monoclinic La5CoNiBRh3 (space group C2/m)
functional: ML-r²SCAN
elastic constant C13: 55 GPa

orthorhombic CsBeVS3 (space group Pnma)
functional: ML-r²SCAN
elastic constant C13: 18 GPa

orthorhombic Sn3SeAs2 (space group Fmm2)
functional: ML-r2SCAN+rVV10
elastic constant C13: 28 GPa

tetragonal AlTi3N2 (space group I4mm)
functional: ML-r²SCAN
elastic constant C13: 116 GPa